Machine-learning estimates (not calculations).

With ML-r²SCAN+rVV10, we obtain for the (10-11) surface plane of Rb<sub>4</sub>HgBeSe<sub>2</sub> (R-3m) an ionization potential of 2.72 eV.
With ML-r2SCAN meta-GGA, we obtain for Ag<sub>10</sub>ZnFe<sub>4</sub>Si<sub>5</sub>S<sub>20</sub> (I-42m) an effective hole mass of 7.3 mₑ.
Calculations on the interface between ZrNi<sub>2</sub>Si<sub>2</sub> and GaP(100) with ML-r2SCAN meta-GGA yield an energy per unit interface area of 0.86 J/m².
Calculations on VMoO<sub>5</sub>(OH) (P-1) with ML-r²SCANh yield a static dielectric constant of 13.8.
Calculations on a Cr-on-Hf substitution (CrHf) in HfTi<sub>3</sub>O<sub>8</sub> (P-1) with ML-HSE06 hybrid DFT (remark: further charges may be stable) yield an ε(+/0) − E<sub>v</sub> of 0.88 eV.
With ML-r²SCAN+U, we obtain for a neutral vacancy on the Fe sublattice (VFe) in Fe<sub>9</sub>MoO<sub>15</sub> (Ibam) (Fe-rich growth conditions) a ΔE<sub>f</sub> of 2.78 eV.
Calculations on Ru(0001) on NbB(010) (CrB structure) with ML-r²SCAN+rVV10 (remark: this method failed a lab check) yield an ideal work of separation (W<sub>sep</sub>) of 5.09 J/m².
With ML-r²SCAN with hybrid band edges, we obtain for amorphous BaO on AlGaAs2 (remark: a learned potential made the glass; this method failed a lab check) a CBO (BaO minus AlGaAs<sub>2</sub>) of 0.39 eV.
With ML-r2SCAN meta-GGA, we obtain for the (100) surface plane of Cu<sub>9</sub>Al<sub>27</sub>As<sub>18</sub>TeS<sub>17</sub> (Pmm2) an ionization potential of 5.08 eV.
With ML-r²SCAN+rVV10, we obtain for Si<sub>7</sub>F<sub>16</sub> (Cc) an electron band mass of 4.0 mₑ.
Calculations on Ra migration by the vacancy mechanism in RaTi2O5 (C2/m) (charge: 2, path: the easiest) with ML-HSE06 on a learned potential's paths yield a migration energy of 2.70 eV.
Calculations on the junction between Cd<sub>0.8125</sub>Zn<sub>0.1875</sub>Se and Ga<sub>0.375</sub>In<sub>0.625</sub>As on InP(001) with ML-HSE06 + SOC (remark: this method failed a lab check) yield a valence-band edge of Zn<sub>0.1875</sub>Cd<sub>0.8125</sub>Se above that of In<sub>0.625</sub>Ga<sub>0.375</sub>As of -0.77 eV.